According to ML-DFT-r2SCAN, amorphous Ti75Zn25 (remark: a learned potential made the glass) has an energy of formation of 0.00 eV/atom. At the ML-r2SCAN+rVV10 level, melt-quenched amorphous In₀.₄₂Y₀.₃₆Al₀.₂₂O₀.₉₄₇N₀.₃₆₈ (remark: a learned potential made the glass) shows an energy of formation of -2.33 eV/atom. According to ML-r2SCAN+rVV10, amorphous Ba52As48 oxynitride with 29% N (remark: a learned potential made the glass) has an energy of formation of -1.99 eV/atom. According to ML-r2SCAN+rVV10, melt-quenched amorphous Si₀.₅₈Al₀.₂₁Ca₀.₁₅B₀.₀₆O₁.₀₈₃N₀.₄₂₁ (remark: a learned potential made the glass) has an energy of formation of -2.49 eV/atom. According to ML-r2SCAN+rVV10, melt-quenched amorphous Ti₉B₁₆N₃₈H₃₇ (at.%, 2.367 g/cm3) (remark: a learned potential made the glass) has an energy of formation of -0.76 eV/atom. At the ML-r2SCAN+rVV10 level, amorphous Si47N35Y18 oxynitride with 47% N (remark: a learned potential made the glass) shows an energy of formation of -1.91 eV/atom. At the ML-r2SCAN+rVV10 level, melt-quenched amorphous B₂₉C₄₆N₂₅ (at.%, 2.727 g/cm3) (remark: a learned potential made the glass) shows an energy of formation of -0.07 eV/atom. At the ML-r2SCAN+rVV10 level, amorphous Ti72Al28 oxide (remark: a learned potential made the glass) shows an energy of formation of -3.27 eV/atom. At the ML-DFT-r2SCAN level, a-W₇₀Ti₁₀Zr₅B₁₅ (at.%) (remark: a learned potential made the glass) shows an energy of formation of 0.18 eV/atom. According to ML-r2SCAN+rVV10, melt-quenched amorphous (SiO₂)₀.₄₉₄(Ga₂O₃)₀.₂₀₃(WO₃)₀.₂₄₁(La₂O₃)₀.₀₆₃ (remark: a learned potential made the glass) has an energy of formation of -2.57 eV/atom. According to ML-r2SCAN+rVV10, melt-quenched amorphous (SiO₂)₀.₅₁₅(Na₂O)₀.₁₉₈(HfO₂)₀.₂₈₇ (remark: a learned potential made the glass) has an energy of formation of -3.03 eV/atom. According to ML-DFT-r2SCAN, amorphous Ti43N30Zr27 (remark: a learned potential made the glass) has an energy of formation of -1.00 eV/atom. According to ML-r2SCAN+rVV10, melt-quenched amorphous Ga₁₀Sc₆Te₅₇Se₂₇ (at.%) (remark: a learned potential made the glass) has an energy of formation of -0.18 eV/atom. According to ML-r2SCAN+rVV10, melt-quenched amorphous In₂O₃–SnO₂–Ga₂O₃ (30.8 mol% In₂O₃, 49.6 mol% SnO₂, 19.5 mol% Ga₂O₃) (remark: a learned potential made the glass) has an energy of formation of -1.82 eV/atom. At the ML-r2SCAN+rVV10 level, amorphous Sb29Ge33As12Te26 (remark: a learned potential made the glass) shows an energy of formation of 0.10 eV/atom. At the ML-r2SCAN+rVV10 level, melt-quenched amorphous As₃₀Te₅₄Se₁₆ (at.%) (remark: a learned potential made the glass) shows an energy of formation of 0.09 eV/atom.